Estimated by a model fitted to DFT

ML-HSE06 run on 4H-SiC in P63mc, no. 186, Cl_i–Cr_i center finished: pair binding energy (> 0 is attractive) for Cl_i′ + Cr_i^• -> (Cl_i-Cr_i)^× = 1.38 eV